Estimates for ideal, clean interfaces

estimated r2SCAN+rVV10 run on C2/m Ta2Te3(20-1) grown on P4/nmm Ba2OTe(001) (remark: this method failed a lab check: work of separation) finished: interface separation energy = 0.4 J/m^2
estimated r2SCAN+rVV10 run on AgMg(110)/silicon carbide (10−10) (4H structure) interface (remark: this method failed its lab check) finished: work of interfacial separation per unit area = 2.3 J/m^2
estimated r2SCAN+rVV10 run on Cmcm titanium disilicide (010) grown on P4_132 Mo3Al2C(100) finished: interface separation energy = 4.3 J/m^2
estimated r2SCAN+rVV10 run on F-43m InP(110) on R-3m CdCN2(01-12) finished: interface separation energy = 0.5 J/m^2
estimated r2SCAN+rVV10 run on Fm-3m Rb2PtCl6(100) on Fm-3m Rb2PbCl6(110) finished: interface separation energy = 0.1 J/m^2
estimated r2SCAN+rVV10 run on P-3m1 CaZn2As2(0001) grown on P-3m1 BaMg2Bi2(0001) finished: interface separation energy = 0.9 J/m^2
estimated r2SCAN+rVV10 run on P6/mmm LaGa2(0001) on Fm-3m TiN(100) finished: interface separation energy = 1.6 J/m^2
estimated r2SCAN+rVV10 run on Pm-3m HfRu(110) on P63/mmc MoTe2(0001) (remark: this method failed a lab check: work of separation) finished: interface separation energy = 1.4 J/m^2
estimated r2SCAN+rVV10 run on lead(111)/titanium dioxide (001) (brookite structure) interface (remark: this method failed a lab check: a work of adhesion's change between two substrates) finished: work of interfacial separation per unit area = 0.5 J/m^2
estimated r2SCAN+rVV10 run on Fd-3m LiGa(100) on P4/mmm TiAlN2(110) [rock salt (100)] finished: interface separation energy = 1.3 J/m^2
estimated r2SCAN+rVV10 run on Pm-3m LaPd3(110) grown on Fm-3m tantalum nitride (100) finished: interface separation energy = 2.2 J/m^2
estimated r2SCAN+rVV10 run on I-42d CdSnP2(110) on F-43m ZnSe(110) finished: interface separation energy = 1.3 J/m^2
estimated r2SCAN+rVV10 run on I4/mcm ditantalum silicide (101) grown on Cmc2_1 disilicon dinitride oxide (110) (remark: this method failed a lab check: work of separation) finished: interface separation energy = 2.6 J/m^2
estimated r2SCAN+rVV10 run on Cu3Au(111)/niobium pentoxide (111) (B-type pentoxide structure) interface (remark: this method failed a lab check: a work of adhesion's change between two substrates) finished: work of interfacial separation per unit area = 0.9 J/m^2
estimated r2SCAN+rVV10 run on yttrium(0001)/tantalum carbide (001) (rock salt structure) interface (remark: this method has passed no lab check, and failed one on pairs that react) finished: work of interfacial separation per unit area = 2.9 J/m^2
estimated r2SCAN+rVV10 run on P6/mmm zirconium diboride (11-20) grown on C2/m tantalum diarsenide (20-1) finished: interface separation energy = 2.4 J/m^2
estimated r2SCAN+rVV10 run on Pm-3m MgAu(110) grown on P2_1/m zirconium tritelluride (10-1) finished: interface separation energy = 1.1 J/m^2
estimated r2SCAN+rVV10 run on Pnma iron monoboride (110) grown on P6/mmm LaGa2(10-11) finished: interface separation energy = 2.2 J/m^2
estimated r2SCAN+rVV10 run on R-3m Pt2Te3(0001) grown on Pm-3m ruthenium aluminide (100) finished: interface separation energy = 2.5 J/m^2
estimated r2SCAN+rVV10 run on Immm Nb3B4(001) on Pm-3m BaNbO3(110) finished: interface separation energy = 2.5 J/m^2
estimated r2SCAN+rVV10 run on Pm-3m LaAlO3(110) on Pnma GdGaO3(100) finished: interface separation energy = 3.4 J/m^2
estimated r2SCAN+rVV10 run on I4_1/amd tin(100) grown on I4/mmm titanium hydride (112) finished: interface separation energy = 1.4 J/m^2
estimated r2SCAN+rVV10 run on Fm-3m thorium dioxide (110) grown on I4_1/amd BaCu2O2(001) finished: interface separation energy = 1.3 J/m^2
estimated r2SCAN+rVV10 run on P6/mmm titanium diboride (0001) grown on Pm-3m ZrRu(111) finished: interface separation energy = 5.9 J/m^2
estimated r2SCAN+rVV10 run on Pm-3m Sc3InN(110) on Pm-3m LuPd(100) finished: interface separation energy = 2.5 J/m^2
estimated r2SCAN+rVV10 run on Pmn21 WTe2(001) on Pna21 ZnGeN2(100) (remark: this method failed a lab check: work of separation) finished: interface separation energy = 0.5 J/m^2
estimated r2SCAN+rVV10 run on F-43m InP(110) on Pnnm CaCl2(110) finished: interface separation energy = 0.4 J/m^2
estimated r2SCAN+rVV10 run on Pm-3m HoHg(100) on Fd-3m ScNi2(100) finished: interface separation energy = 3.2 J/m^2
estimated r2SCAN+rVV10 run on potassium(110)/hafnium nitride (001) (rock salt structure) interface (remark: this method has passed no lab check, and failed one on pairs that react) finished: work of interfacial separation per unit area = 0.6 J/m^2
estimated r2SCAN+rVV10 run on P6/mmm YB2(11-20) on P63mc ZnO(11-20) (remark: this method failed a lab check: work of separation) finished: interface separation energy = 2.6 J/m^2
estimated r2SCAN+rVV10 run on Fm-3m hafnium nitride (100) grown on I4/mcm pentavanadium trisilicide (100) finished: interface separation energy = 5 J/m^2
estimated r2SCAN+rVV10 run on P6/mmm YSi2(11-20) on Fm-3m Rb2TeCl6(111) (remark: this method failed a lab check: work of separation) finished: interface separation energy = 0.6 J/m^2